Estimates for ideal, clean interfaces

| Crystal | Functional | Remark | Ideal work of separation [J m-2] |
|---|---|---|---|
| Pnma Sr3GeO(010) on Pca21 ZrO2(100) | ML-predicted r2SCAN+rVV10 | - | 1.5 |
| cubic titanium carbide (100) on an orthorhombic CaTi2O4(001) substrate | ML-predicted r2SCAN+rVV10 | - | 2 |
| orthorhombic Pd7Se4(010) on a hexagonal cadmium(0001) substrate | ML-predicted r2SCAN+rVV10 | - | 1.9 |
| fcc copper(100) on an orthorhombic strontium zirconate (010) substrate | ML-predicted r2SCAN+rVV10 | this method failed a lab check: work of separation | 1.4 |
| rhodium(001) coating on dinickel boride (101) | ML-predicted r2SCAN+rVV10 | this method has passed no lab check, and failed one on pairs that react | 4.6 |
| orthorhombic SrSn(001) on an orthorhombic copper cadmium germanium sulfide (010) substrate | ML-predicted r2SCAN+rVV10 | this method failed a lab check: work of separation | 0.8 |
| hexagonal tantalum diboride (10-11) on a monoclinic indium niobate (110) substrate | ML-predicted r2SCAN+rVV10 | this method failed a lab check: work of separation | 1.4 |
| R-3c LaCuO3(01-12) on F-43m GaAs(100) | ML-predicted r2SCAN+rVV10 | this method failed a lab check: work of separation | 2.9 |
| Fm-3m NiO(100) on Imma Zn2SnO4(010) [spinel (110)] | ML-predicted r2SCAN+rVV10 | - | 1.6 |
| tetragonal iron platinum (101) on a hexagonal LaCu2(10-11) substrate | ML-predicted r2SCAN+rVV10 | - | 3 |
| rhombohedral bismuth(0001) on a tetragonal Pd4Se(100) substrate | ML-predicted r2SCAN+rVV10 | - | 1.9 |
| R-3m RbSmS2(0001) on I4/mmm Th2N2Te(101) | ML-predicted r2SCAN+rVV10 | - | 0.8 |
| cubic ruthenium monosilicide (110) on an orthorhombic Si2CN4(100) substrate | ML-predicted r2SCAN+rVV10 | - | 1.7 |
| Fdd2 Y3Ge5(011) on Fm-3m Co2FeAl(100) | ML-predicted r2SCAN+rVV10 | - | 3.8 |
| hexagonal LaGa2(10-11) on a hexagonal nickel antimonide (10-11) substrate | ML-predicted r2SCAN+rVV10 | - | 2.2 |
| Cmcm TiSi2(010) on I4/mcm W5Si3(110) | ML-predicted r2SCAN+rVV10 | - | 4 |